Crystal & Space group & Case & Method & Remark & Result \\
\hline
Y0.5Bi0.5ScO3/K0.5Na0.5SbO3 heterostructure, coherently strained to (001)-oriented Ca0.5Pb0.5Zr0.75Ti0.25O3 & - & - & an ML model of a dielectric-dependent hybrid+SOC & this method failed a lab check & conduction band offset of the second layer with respect to the first layer -3.32 eV \\
K3NaAl3GaO8 & P212121 & at 300 K & ML-r²SCAN & - & isotopically pure lattice thermal conductivity 1.57 W/mK \\
cubic SrS(100)/orthorhombic Na3AgO2(110) heterostructure & - & - & ML-r2SCAN+rVV10 with HSE06 band edges & - & valence band offset of the film with respect to the substrate -0.78 eV \\
cubic germanium arsenide (111) surface & Fm-3m & - & ML-r2SCAN+rVV10 & - & WF 4.78 eV \\
P63/mcm Zr5Al3C(0001) on I4/mcm RbN3(100) & - & - & ML-r2SCAN+rVV10 with HSE06 band edges & this method failed a lab check & n-type Schottky barrier 1.78 eV \\
Yb3Ge5/diamond(110) Schottky contact & - & - & ML-r2SCAN with HSE06 band edges & this method failed a lab check & n-type Schottky barrier 4.15 eV \\
cubic AlP(110)/tetragonal LaCuOSe(100) heterostructure & - & - & ML-r2SCAN+rVV10 with HSE06 band edges & - & valence band offset of the film with respect to the substrate -0.38 eV \\
monoclinic Ca2SnF8 & C2/m & - & ML-HSE06 & - & predicted E_gap 7.09 eV \\
cubic Y9SiNi6Ge3 & Im-3 & - & ML-r²SCAN & - & B_0 85 GPa \\
Cr & Im-3m & dilute Nb solute & ML-r²SCAN & - & ΔH_sol (elemental solute reference) 0.77 eV \\
orthorhombic lithium strontium phosphate & Pna2_1 & - & ML-HSE06 & - & ion-clamped dielectric constant 2.59 \\
cubic LaCa3AsSe3 & I-43m & Ca vacancy, in the growth that favours it most & ML-r2SCAN+rVV10 with HSE06 band edges & further charges may be stable & formation energy with the Fermi level at midgap 1.76 eV \\
Tl2GeO3 & Cmc21 & - & ML-r2SCAN+rVV10 & - & shear modulus 14.0 GPa \\
glassy SnInGaOx (Sn:In:Ga = 58:26:16) & - & - & ML-r2SCAN+rVV10 & a learned potential made the glass & ΔE_f -1.79 eV atom⁻¹ \\
hexagonal In2Cd2S5 & P6_3mc & - & ML-r2SCAN and r2SCAN+rVV10 & - & ion-clamped dielectric constant 6.66 \\
amorphous C48P40H12 at 1.916 g/cm³ & - & - & ML-r2SCAN+rVV10 & a learned potential made the glass & modulus of elasticity 111 GPa \\
triclinic VCCl4 & P-1 & - & ML-r2SCAN+U+rVV10 & - & predicted E_gap 2.30 eV \\
KTa0.5Sb0.5O3/KTa0.25Nb0.75O3 heterostructure, coherently strained to (001)-oriented Y0.5Bi0.5Al0.5Lu0.5O3 & - & - & an ML model of a dielectric-dependent hybrid+SOC & this method failed a lab check & conduction band offset of the second layer with respect to the first layer -1.78 eV \\
glassy BH (atomic ratio B:H = 68:32, 1.654 g/cm3) & - & - & ML-r2SCAN+rVV10 & a learned potential made the glass & modulus of elasticity 119 GPa \\
Mg2SnO4 & P4122 & - & ML-r²SCAN & without LO-TO splitting & highest-frequency Γ mode without LO–TO splitting 684 cm^-1 \\
cubic Fe4MoMg & F-43m & vacancy-mediated Mo self-diffusion, path: the easiest & ML-r2SCAN on a learned potential's paths & - & E_mig 2.00 eV \\
glassy S0.74As0.14Ge0.12 & - & - & an ML model of a learned potential & - & ρ_mass 2.46 g/cm³ \\
triclinic Zr3NiBa2F20 & P1 & - & ML-HSE06 & - & predicted E_gap 3.57 eV \\
monoclinic Al3CuY2 & Cm & - & ML-r²SCAN & - & shear modulus 56 GPa \\